{"compound": "tetragonal Pt2NiBi", "space_group": "P4/mmm", "method": "ML-r²SCAN", "interband ε2 (1 eV)": 37.4}